formula & symmetry & theory & minimum plasma frequency [eV] \\
\hline
tetragonal Pd$_{9}$Ga$_{2}$Sn & P4/mmm & ML-DFT (r2SCAN) & 3.83 \\